Learned estimates of DFT results for materials that may not exist (not simulated directly).

Within ML-r²SCAN+U, Ce2Zr3O9 (P21) is found to have a shear modulus of 69 GPa.
Within ML-r2SCAN, monoclinic Zn<sub>4</sub>FeVO<sub>8</sub> (C2/m) is found to have a shear modulus of 52 GPa.
Within ML-r2SCAN, monoclinic Mn<sub>20</sub>In<sub>3</sub>Sn (Pm) is found to have a shear modulus of 43.2 GPa.
SrMgIrGe2 (I-4m2) was studied in ML-r2SCAN, where its shear modulus equals 46.4 GPa.
Nb3SeCl7 (P-3m1) was studied in ML-r²SCAN+rVV10, where its shear modulus equals 18.8 GPa.
triclinic AgCr<sub>2</sub>F<sub>7</sub> (P-1) was studied in ML-r2SCAN, where its shear modulus equals 31.2 GPa.
Within ML-r²SCAN+rVV10, Ti2CO2 (Pmn21) is found to have a shear modulus of 105 GPa.
Within ML-r²SCAN+rVV10, monoclinic AgSbTeS (C2/m) is found to have a shear modulus of 12.0 GPa.